At the ML-r2SCAN shifted to the HSE06 gap level, Sr6MgRu2O12 in C2/m shows an optical constant n at 589 nm of 2.4.